Machine-learning estimates, not calculations

compound; space group; system; functional; remark; result
wurtzite BeO; P63mc; Na on Be's site next to S on O's site; ML-predicted HSE06; -; binding energy Eb (positive means attraction) for Na_Be• + S_O•• -> (Na_Be–S_O)••• 2.8 eV
monoclinic ZrO2; P21/c; N on O's site next to Sn on Zr's site; ML-estimated HSE06; shallow levels aren't counted; (5+/4+) level's depth below the conduction band minimum 4.31 eV